Approximate values from a learned model for known or invented materials (not simulated directly)

ML-r2SCAN + spin-orbit coupling run on monoclinic NaCaIrF8 (space group Cm, #8) finished: conduction-band spin splitting = 4.9 meV